At the ML-HSE06+SOC level, In0.125Al0.25Ga0.625Sb/InAs0.375P0.625 on InP(001) (remark: this method failed a lab check) shows an electron barrier from the first layer into the second of -0.73 eV.
According to ML-HSE06+SOC, Al0.3125Ga0.6875As/In0.6875Al0.0625Ga0.25As0.375P0.625 on GaAs(001) (remark: this method failed a lab check) has an electron barrier from the first layer into the second of -0.40 eV.
At the ML-HSE06+SOC level, the interface of Si<sub>1−x</sub>Ge<sub>x</sub> (x = 0.96875) with In<sub>0.125</sub>Ga<sub>0.875</sub>As<sub>0.8125</sub>P<sub>0.1875</sub>, pseudomorphic on GaAs(001) (remark: this method failed a lab check) shows an electron barrier from the first layer into the second of -0.03 eV.
At the ML-HSE06+SOC level, the interface of Zn<sub>x</sub>Cd<sub>1−x</sub>Se (x = 0.625) with MgS, pseudomorphic on InP(001) (remark: this method failed a lab check) shows an electron barrier from the first layer into the second of 1.07 eV.
According to ML-HSE06+SOC, the interface of In<sub>x</sub>Ga<sub>1−x</sub>As (x = 0.5625) with In<sub>0.625</sub>Ga<sub>0.375</sub>As<sub>0.5</sub>P<sub>0.5</sub>, pseudomorphic on GaAs(001) (remark: this method failed a lab check) has an electron barrier from the first layer into the second of 0.19 eV.
According to ML-HSE06+SOC, the interface of In<sub>0.5</sub>Al<sub>0.5</sub>As<sub>0.875</sub>P<sub>0.125</sub> with GaSb, pseudomorphic on GaSb(001) (remark: this method failed a lab check) has an electron barrier from the first layer into the second of 0.28 eV.
According to ML-HSE06+SOC, the interface of Zn<sub>x</sub>Cd<sub>1−x</sub>S (x = 0.6875) with GaP<sub>1−x</sub>Sb<sub>x</sub> (x = 0.4375), pseudomorphic on Si<sub>0.625</sub>Ge<sub>0.375</sub>(110) (remark: this method failed a lab check) has an electron barrier from the first layer into the second of 0.17 eV.
At the ML-HSE06+SOC level, the interface of In<sub>0.1875</sub>Al<sub>0.125</sub>Ga<sub>0.6875</sub>As<sub>0.875</sub>Sb<sub>0.125</sub> with Al<sub>0.875</sub>Ga<sub>0.125</sub>As<sub>0.875</sub>P<sub>0.125</sub>, pseudomorphic on GaAs(001) (remark: this method failed a lab check) shows an electron barrier from the first layer into the second of 0.16 eV.
According to ML-HSE06+SOC, the interface of InAs with In<sub>0.75</sub>Al<sub>0.125</sub>Ga<sub>0.125</sub>As<sub>0.3125</sub>P<sub>0.6875</sub>, pseudomorphic on InP(001) (remark: this method failed a lab check) has an electron barrier from the first layer into the second of 0.51 eV.
At the ML-HSE06+SOC level, the interface of CdSe with Hg<sub>x</sub>Mg<sub>1−x</sub>Se (x = 0.25), pseudomorphic on GaSb(110) (remark: this method failed a lab check) shows an electron barrier from the first layer into the second of 0.34 eV.
At the ML-HSE06+SOC level, In0.1875Ga0.8125P/Ge0.875Sn0.125 on GaAs(110) (remark: this method failed a lab check) shows an electron barrier from the first layer into the second of -0.42 eV.
At the ML-HSE06+SOC level, the interface of In<sub>x</sub>Ga<sub>1−x</sub>P (x = 0.75) with AlAs<sub>1−x</sub>Sb<sub>x</sub> (x = 0.8125), pseudomorphic on InP(001) (remark: this method failed a lab check) shows an electron barrier from the first layer into the second of 0.54 eV.
According to ML-HSE06+SOC, the interface of Hg<sub>x</sub>Mg<sub>1−x</sub>Se (x = 0.375) with InAs<sub>1−x</sub>P<sub>x</sub> (x = 0.75), pseudomorphic on In<sub>0.5</sub>Ga<sub>0.5</sub>As(001) (remark: this method failed a lab check) has an electron barrier from the first layer into the second of 0.05 eV.
According to ML-HSE06+SOC, the interface of CdS<sub>0.4375</sub>Se<sub>0.4375</sub>Te<sub>0.125</sub> with Al<sub>x</sub>Ga<sub>1−x</sub>Sb (x = 0.3125), pseudomorphic on In<sub>0.0625</sub>Al<sub>0.9375</sub>Sb(001) (remark: this method failed a lab check) has an electron barrier from the first layer into the second of 0.79 eV.
At the ML-HSE06+SOC level, In0.3125Al0.6875P/Al0.125Ga0.875As0.9375P0.0625 on GaAs(001) (remark: this method failed a lab check) shows an electron barrier from the first layer into the second of 0.13 eV.
According to ML-HSE06+SOC, the interface of In<sub>x</sub>Al<sub>1−x</sub>As (x = 0.125) with Ge, pseudomorphic on GaAs(001) (remark: this method failed a lab check) has an electron barrier from the first layer into the second of -0.07 eV.
According to ML-HSE06+SOC, the interface of GaSb with Al<sub>0.75</sub>Ga<sub>0.25</sub>As<sub>0.4375</sub>Sb<sub>0.5625</sub>, pseudomorphic on InP(001) (remark: this method failed a lab check) has an electron barrier from the first layer into the second of 0.07 eV.
According to ML-HSE06+SOC, the interface of In<sub>x</sub>Ga<sub>1−x</sub>As (x = 0.75) with In<sub>0.8125</sub>Ga<sub>0.1875</sub>As<sub>0.6875</sub>P<sub>0.3125</sub>, pseudomorphic on In<sub>0.375</sub>Ga<sub>0.625</sub>As(001) (remark: this method failed a lab check) has an electron barrier from the first layer into the second of 0.13 eV.
At the ML-HSE06+SOC level, the interface of Zn<sub>0.875</sub>Mg<sub>0.125</sub>Se<sub>0.625</sub>Te<sub>0.375</sub> with MgSe, pseudomorphic on Zn<sub>0.6875</sub>Cd<sub>0.3125</sub>Se(001) (remark: this method failed a lab check) shows an electron barrier from the first layer into the second of 0.22 eV.
According to ML-HSE06+SOC, the interface of AlAs<sub>1−x</sub>Sb<sub>x</sub> (x = 0.8125) with In<sub>0.25</sub>Al<sub>0.5625</sub>Ga<sub>0.1875</sub>As<sub>0.875</sub>Sb<sub>0.125</sub>, pseudomorphic on InAs(001) (remark: this method failed a lab check) has an electron barrier from the first layer into the second of -0.59 eV.
According to ML-HSE06+SOC, the interface of In<sub>x</sub>Ga<sub>1−x</sub>N (x = 0.125) with AlN, pseudomorphic on GaN(10−10) (remark: this method failed a lab check) has an electron barrier from the first layer into the second of 1.49 eV.
According to ML-HSE06+SOC, the interface of In<sub>x</sub>Ga<sub>1−x</sub>Sb (x = 0.625) with In<sub>x</sub>Al<sub>1−x</sub>Sb (x = 0.75), pseudomorphic on In<sub>0.875</sub>Al<sub>0.125</sub>As(001) (remark: this method failed a lab check) has an electron barrier from the first layer into the second of 0.21 eV.
At the ML-HSE06+SOC level, the interface of Hg<sub>0.5</sub>Cd<sub>0.3125</sub>Mg<sub>0.1875</sub>Se with AlAs<sub>1−x</sub>Sb<sub>x</sub> (x = 0.5), pseudomorphic on InAs(110) (remark: this method failed a lab check) shows an electron barrier from the first layer into the second of 1.32 eV.
According to ML-HSE06+SOC, GaAs0.625Sb0.375/AlAs0.6875Sb0.3125 on InP(001) (remark: this method failed a lab check) has an electron barrier from the first layer into the second of 0.36 eV.
At the ML-HSE06+SOC level, the interface of In<sub>x</sub>Al<sub>1−x</sub>As (x = 0.4375) with InP, pseudomorphic on GaP<sub>0.1875</sub>Sb<sub>0.8125</sub>(001) (remark: this method failed a lab check) shows an electron barrier from the first layer into the second of -0.27 eV.
At the ML-HSE06+SOC level, the interface of AlSb with Al<sub>x</sub>Ga<sub>1−x</sub>As (x = 0.6875), pseudomorphic on GaAs(001) (remark: this method failed a lab check) shows an electron barrier from the first layer into the second of 0.33 eV.
According to ML-HSE06+SOC, the interface of Mg<sub>x</sub>Zn<sub>1−x</sub>O (x = 0.0625) with AlN, pseudomorphic on In<sub>0.3125</sub>Al<sub>0.6875</sub>N(0001) (remark: this method failed a lab check) has an electron barrier from the first layer into the second of 1.52 eV.
At the ML-HSE06+SOC level, the interface of InP with Al<sub>0.5</sub>Ga<sub>0.5</sub>As<sub>0.6875</sub>P<sub>0.3125</sub>, pseudomorphic on Si<sub>0.03</sub>Ge<sub>0.97</sub>(001) (remark: this method failed a lab check) shows an electron barrier from the first layer into the second of 0.34 eV.
According to ML-HSE06+SOC, the interface of In<sub>0.3125</sub>Ga<sub>0.6875</sub>As<sub>0.625</sub>P<sub>0.375</sub> with In<sub>x</sub>Ga<sub>1−x</sub>As (x = 0.875), pseudomorphic on AlAs(001) (remark: this method failed a lab check) has an electron barrier from the first layer into the second of -0.50 eV.
According to ML-HSE06+SOC, In0.25Al0.75As0.5625P0.4375/In0.5Ga0.5As on InP(110) (remark: this method failed a lab check) has an electron barrier from the first layer into the second of -0.64 eV.
According to ML-HSE06+SOC, the interface of In<sub>0.0625</sub>Al<sub>0.6875</sub>Ga<sub>0.25</sub>Sb with In<sub>0.5</sub>Al<sub>0.5</sub>As<sub>0.875</sub>Sb<sub>0.125</sub>, pseudomorphic on InAs(001) (remark: this method failed a lab check) has an electron barrier from the first layer into the second of -0.77 eV.
At the ML-HSE06+SOC level, the interface of In<sub>0.1875</sub>Al<sub>0.125</sub>Ga<sub>0.6875</sub>As<sub>0.625</sub>P<sub>0.375</sub> with GaAs<sub>1−x</sub>P<sub>x</sub> (x = 0.0625), pseudomorphic on GaAs(110) (remark: this method failed a lab check) shows an electron barrier from the first layer into the second of -0.12 eV.